Estimated by a model fitted to DFT

With ML-HSE06 hybrid DFT, we obtain for the (N_O + B_Hf) complex in monoclinic HfO₂ (P2₁/c, no. 14) a binding energy Eb (neutral defects, > 0 is attractive) of 2.45 eV.